Rough figures, taken from calculations and perturbed at random.

In the case of Se solute in Pt at 750 K, the lowest site segregation energy ΔE_seg from approximate DFT (r2SCAN) is -1.5 eV.
System: Zn in place of Ge or Si at the interface of Si0.5Ge0.5 on Si(001) (0.84×10¹⁴ per cm²) (remark: the alloy is an ordered stand-in); functional: approximate DFT (r2SCAN); segregation energy relative to bulk silicon: -0.5 eV.
Density functional theory with approximate r2SCAN+rVV10 puts the interface separation energy for cubic Fe(111) deposited on hexagonal Ti2AlC(0001) at about 4.94 J/m².
Next is I-42d ZnSnSb2(110) on Fm-3m PbSe(110), where approximate r2SCAN+rVV10 with HSE06 band edges puts the conduction-band offset (ZnSnSb2 minus PbSe) at 0.94 eV.
Q: What is the approximate DFT (r2SCAN) change in the band offsets of AlAs relative to GaAs for In_Al or In_Ga at the AlAs/GaAs(001) interface (1.56·10¹⁴ at./cm²)? A: about 0.0 eV.
The approximate r2SCAN+rVV10 with HSE06 band edges number for the valence-band offset (HfNCl minus BiOCl) of a bilayer with BiOCl on top of HfNCl (remark: this method failed a lab check: barrier for holes) is about 0.60 eV.
Here the association energy (isolated defects minus complex) for neutral defects for a Mg substitutional on In neighboring a W substitutional on In in c-indium sesquioxide is given by approximate hybrid DFT (HSE06) as 3.70 eV.
For a system consisting of sample 10 of the junction between amorphous Ti0.50(Si,Ge)0.50 and the underlying Si0.5Ge0.5 with one S atom in an interstice of the film (site 3, coordination shell of 3 Ti, 1 Ge and 3 Si), the approximate r2SCAN (VASP, unrelaxed) E_seg relative to the bulk is 2.5 eV.
The short answer is that the approximate DFT (r2SCAN) energy of vacancy formation for Cu migration by the vacancy mechanism in Mo (Im-3m, bcc, on Mo's site, paired with a vacancy of Mo) is about 2.68 eV.
Based on approximate DFT (r2SCAN), the (−1/0) acceptor level above the valence band for substitutional Ge neighboring substitutional N in c-silicon is estimated at about 0.17 eV.
The approximate hybrid DFT (HSE06) metastable (−1/0) acceptor level above the valence band for Ge on La's site next to Y on La's site in hexagonal La2O3 (P-3m1) (remark: Ge_La–Y_La(-1) has rearranged away from the named sites; the host may rearrange around Ge_La–Y_La(-1)) is about 2.24 eV.
In the approximate DFT (r2SCAN) description of diffusion of the Ga_{La}-V_{La} complex in hexagonal lanthanum(III) oxide (No. 164, -3 charge state), the upper-bound migration barrier for 3D percolation is about 1.8 eV.
We report the approximate PBE0 association energy (isolated defects minus complex) for C_{O}•••• + Sc_{Hf}′ ⇌ (C_{O}-Sc_{Hf})••• for a C substitutional on O neighboring a Sc substitutional on Hf in ordered Hf0.5Zr0.5O2 (No. 7, ordered arrangement of the alloy atoms) (remark: the host may rearrange around C_O–Sc_Hf(+3); the host may rearrange around C_O(+4)) as about 1.14 eV.
With approximate r2SCAN+rVV10, the unrelaxed interfacial cleavage energy for Co(10-10)/single-layer GaS is about 0.8 J/m².
For the association energy (isolated defects minus complex) for Ca_{Al}× + O_{N}• ⇌ (Ca_{Al}-O_{N})• of a Ca substitutional on Al neighboring an O substitutional on N in wurtzite aluminum nitride, approximate DFT (r2SCAN) yields 1.01 eV.
At the approximate r2SCAN (VASP, relaxed) level, the ΔSBH for electrons for a substitutional selenium dopant at the a-Ti0.50(Si,Ge)0.50-on-Si0.5Ge0.5 contact (wide sample 3, atomic layer 3, Si site 3, neighbouring atoms: 1 Ge and 3 Si) is about -0.21 eV.
Result for β-In0.5Ga1.5O3/β-Al0.25In0.5Ga1.25O3, pseudomorphic on β-Al0.25In0.5Ga1.25O3(010) (remark: this method failed a lab check: barrier for holes), approximate dielectric-dependent hybrid + SOC level, valence-band offset (β-In0.5Ga1.5O3 minus β-Al0.25In0.5Ga1.25O3): 0.14 eV.
The approximate hybrid DFT (HSE06) value of the change in the band offsets of In0.5Ga0.5P relative to GaAs for N_As or N_P at the In0.5Ga0.5P/GaAs(001) interface (1.56·10¹⁴ at./cm²) is about 0.03 eV.
